1. single-layer Sb$_2$Te$_3$ contacted by Sb(01$\bar{1}$2): ML-r²SCAN+rVV10 with HSE06 band edges (remark: this method failed a lab check) Schottky barrier height for electrons -0.15 eV
2. single-layer α-In$_2$Se$_3$ (tetrahedral In down) contacted by Ru(10$\bar{1}$0): ML-r²SCAN+rVV10 with HSE06 band edges (remark: this method failed a lab check) Schottky barrier height for electrons 0.24 eV
3. single-layer ZrS$_3$ contacted by PdTe$_2$: ML-r²SCAN+rVV10 with HSE06 band edges (remark: this method failed a lab check) Schottky barrier height for electrons 0.25 eV
4. single-layer MoSSe (S side down) contacted by Ru(11$\bar{2}$0): ML-r²SCAN+rVV10 with HSE06 band edges (remark: this method failed a lab check) Schottky barrier height for electrons 0.85 eV
5. single-layer α-In$_2$Se$_3$ (octahedral In down) contacted by TiN(100): ML-r²SCAN+rVV10 with HSE06 band edges (remark: this method failed a lab check) Schottky barrier height for electrons -0.55 eV
6. single-layer SnS contacted by Pb(111): ML-r²SCAN+rVV10 with HSE06 band edges (remark: this method failed a lab check) Schottky barrier height for electrons 0.77 eV
7. single-layer Sb$_2$Te$_3$ contacted by Os(0001): ML-r²SCAN+rVV10 with HSE06 band edges (remark: this method failed a lab check) Schottky barrier height for electrons -0.22 eV
8. single-layer arsenene contacted by Co(10$\bar{1}$0): ML-r²SCAN+rVV10 with HSE06 band edges (remark: this method failed a lab check) Schottky barrier height for electrons 0.82 eV
9. monolayer WSSe (S side down) on Zn(10-10): ML-r²SCAN+rVV10 with HSE06 band edges (remark: this method failed a lab check) Schottky barrier height for electrons 0.50 eV
10. single-layer SnSe$_2$ contacted by TiSe$_2$: ML-r²SCAN+rVV10 with HSE06 band edges (remark: this method failed a lab check) Schottky barrier height for electrons 0.40 eV
11. single-layer BiOI contacted by CoSi$_2$(110): ML-r²SCAN+rVV10 with HSE06 band edges (remark: this method failed a lab check) Schottky barrier height for electrons -0.26 eV
12. monolayer InSe on Cu(111): ML-r²SCAN+rVV10 with HSE06 band edges (remark: this method failed a lab check) Schottky barrier height for electrons 0.23 eV
13. single-layer BiOBr contacted by Au(110): ML-r²SCAN+rVV10 with HSE06 band edges (remark: this method failed a lab check) Schottky barrier height for electrons -0.28 eV
14. single-layer PtSe$_2$ contacted by Ru(10$\bar{1}$0): ML-r²SCAN+rVV10 with HSE06 band edges (remark: this method failed a lab check) Schottky barrier height for electrons 1.32 eV
15. single-layer SnSe$_2$ contacted by Ti$_3$C$_2$Cl$_2$: ML-r²SCAN+rVV10 with HSE06 band edges (remark: this method failed a lab check) Schottky barrier height for electrons 0.19 eV
16. monolayer HfSe2 on IrTe2: ML-r²SCAN+rVV10 with HSE06 band edges (remark: this method failed a lab check) Schottky barrier height for electrons 0.30 eV
17. monolayer α-In2Se3 (tetrahedral In down) on Au(111): ML-r²SCAN+rVV10 with HSE06 band edges (remark: this method failed a lab check) Schottky barrier height for electrons 0.56 eV
18. single-layer MoSi$_2$N$_4$ contacted by Zn(10$\bar{1}$0): ML-r²SCAN+rVV10 with HSE06 band edges (remark: this method failed a lab check) Schottky barrier height for electrons 0.55 eV
19. single-layer MoTe$_2$ contacted by Au(111): ML-r²SCAN+rVV10 with HSE06 band edges (remark: this method failed a lab check) Schottky barrier height for electrons 0.62 eV
20. single-layer GaTe contacted by Hf(0001): ML-r²SCAN+rVV10 with HSE06 band edges (remark: this method failed a lab check) Schottky barrier height for electrons 0.73 eV
21. single-layer HfS$_2$ contacted by Mo(110): ML-r²SCAN+rVV10 with HSE06 band edges (remark: this method failed a lab check) Schottky barrier height for electrons 0.41 eV
22. single-layer Bi$_2$Se$_3$ contacted by Td-WTe$_2$: ML-r²SCAN+rVV10 with HSE06 band edges (remark: this method failed a lab check) Schottky barrier height for electrons -0.51 eV
23. monolayer α-In2Se3 (octahedral In down) on NbSe2: ML-r²SCAN+rVV10 with HSE06 band edges (remark: this method failed a lab check) Schottky barrier height for electrons 0.34 eV
24. single-layer SnO contacted by CoSi$_2$(111): ML-r²SCAN+rVV10 with HSE06 band edges (remark: this method failed a lab check) Schottky barrier height for electrons 1.58 eV
25. single-layer SnS$_2$ contacted by Pt(100): ML-r²SCAN+rVV10 with HSE06 band edges (remark: this method failed a lab check) Schottky barrier height for electrons 0.40 eV
26. single-layer GeS contacted by Mo(110): ML-r²SCAN+rVV10 with HSE06 band edges (remark: this method failed a lab check) Schottky barrier height for electrons 1.04 eV
27. single-layer WS$_2$ contacted by ZrN(100): ML-r²SCAN+rVV10 with HSE06 band edges (remark: this method failed a lab check) Schottky barrier height for electrons 0.20 eV
28. single-layer ZrSe$_3$ contacted by Nb$_2$CS$_2$: ML-r²SCAN+rVV10 with HSE06 band edges (remark: this method failed a lab check) Schottky barrier height for electrons 0.94 eV
29. single-layer WS$_2$ contacted by Tl(0001): ML-r²SCAN+rVV10 with HSE06 band edges (remark: this method failed a lab check) Schottky barrier height for electrons 0.28 eV
30. single-layer ZrS$_2$ contacted by TiC(100): ML-r²SCAN+rVV10 with HSE06 band edges (remark: this method failed a lab check) Schottky barrier height for electrons 0.30 eV
31. monolayer PtTe2 on Au(111): ML-r²SCAN+rVV10 with HSE06 band edges (remark: this method failed a lab check) Schottky barrier height for electrons 0.74 eV
32. single-layer SnSe contacted by ZrSiSe: ML-r²SCAN+rVV10 with HSE06 band edges (remark: this method failed a lab check) Schottky barrier height for electrons 1.40 eV